Sr$_{2}$LaF$_{7}$ (P2$_{1}$/c, monoclinic) (temperature: 300 K) was studied in ML-DFT-r2SCAN, where its lattice contribution to thermal conductivity in the isotopically pure limit equals 1.91 W/m-K.